Properties predicted by machine learning for materials that may not exist (not simulated directly):

Sr8O7 (Fm-3m), (110) face
functional: ML-RPBE
adsorption energy of H by RPBE: -0.76 eV

Pm-3m CsPbCl3(100)/Cmce P(010)
functional: ML-r2SCAN+rVV10 with HSE06 band edges
valence offset (film less substrate): -0.28 eV

Cu2SbGaTe2Se2 (C2), Ni substituting for Cu (NiCu), in the growth that favours it most
functional: ML-r2SCAN+rVV10 with HSE06 band edges
remark: further charges may be stable
formation energy with Fermi level in mid gap: 0.64 eV

BiAgP2Se6 (P-1), (100) face, from the bulk band edges
functional: ML-r2SCAN+rVV10
ionization energy: 5.56 eV